At the ML-r²SCAN and HSE06 level, trigonal RuBiBaO₆ in P3̄1c shows an index of refraction (n) of 2.3.

At the ML-r2SCAN level, orthorhombic AlPtPd₄ in Cmmm shows a hyperbolic window width of 0.00 eV.

At the ML-r2SCAN level, tetragonal AlPt₄Ir in I4/mcm shows a SOC-corrected cohesive energy of 5.5 eV/atom.

According to ML-r2SCAN, cubic TlIrCaGe₂ in F4̄3m has an elastic stiffness constant C66 of 21 GPa.

According to ML-r2SCAN, cubic RuV₄Mn in F4̄3m has an imaginary part of the interband dielectric function at 0.5 eV of 70.

At the ML-r2SCAN level, Y2SiO5 in C2/c (at 300 K) shows a Γ_4ph as a percentage of Γ_total for heat-carrying phonons of 8.

According to ML-r²SCAN+rVV10, tetragonal ordered InSb₀.₅P₀.₅ in P4₂/n has an elastic stiffness constant C66 of 21 GPa.

At the ML-r2SCAN level, SrZnGaV2 in Imm2 shows an imaginary part of the interband dielectric function at 5 eV of 6.0.

At the ML-r²SCAN+rVV10 and r²SCAN level, monoclinic Al₂SrTe₅Se₈ in P2₁ shows a conduction-band polaron mass of 1.2 m0.

According to ML-r²SCAN+rVV10 shifted to the HSE06 gap, rhombohedral Al₂MgSe₂S₂ in R3̄m has an Abbe number of 19.

According to ML-r2SCAN, anti-ThCr2Si2-type BiDy₂O₂ has a longitudinal sound velocity of 3.7 km s⁻¹.

At the ML-r²SCAN+rVV10 level, trigonal ScMgTlCl₆ in P3̄1c shows a m_h (∥ ab) of 1.1 m0.

At the ML-r²SCAN shifted to the HSE06 gap level, Fe2Se3O8 in C2/c shows a linear absorption coefficient (direct transitions, 589 nm) of 0 per μm.

At the ML-r2SCAN level, monoclinic SnMg₂Ir₂ in C2/m shows a density of states at the Fermi energy including spin-orbit interaction of 0.34 per eV per atom.

According to ML-r2SCAN, tetragonal La₂CaF₈ in P4/mcc has a phonon free energy F_ph(200 K) of 27 meV/atom.

At the ML-r²SCAN+rVV10 level, orthorhombic K₂As₃ in Fmmm shows a phonon free energy F_ph(50 K) of 22 meV/atom.

At the ML-r²SCAN+U level, monoclinic MnMgFe₂O₆ in P2₁/c shows a phonon free energy F_ph(50 K) of 73 meV/atom.

According to ML-HSE06 + SOC, the junction between Ge₁₋ₓSnₓ (x = 0.125) and Si₁₋ₓGeₓ (x = 0.25), strained to Si (110) has a predicted band gap E_g of Ge₀.₈₇₅Sn₀.₁₂₅ of 0.11 eV.

At the ML-r²SCAN + SOC level, C6H4Cl2O2Se in P21/c shows an energy separation of the spin-split valence bands of 0.0 meV.

According to ML-HSE06, LaSn3O6 in Cmmm has a density of 6.4 g cm⁻³.

At the ML-r²SCAN+U level, trigonal CoMgCuO₃ in P3m1 (at 300 K) shows a median phonon scattering time for heat-carrying modes of 18 ps.

According to ML-r2SCAN, rhombohedral Pt₈Ir₃Ti₃Sr₂ in R3m has a density of states at the Fermi energy including spin-orbit interaction of 0.58 per eV per atom.

At the ML-r²SCAN+rVV10 level, Na2CdBr2Cl2 in I4/mmm shows an energy spacing of the two uppermost valence bands of 0.01 eV.

At the ML-r2SCAN level, rhombohedral Pd₃Mn₅MgY₇ in R3̄m shows a magnitude of the spin polarisation of the Fermi-level density of states of 1 %.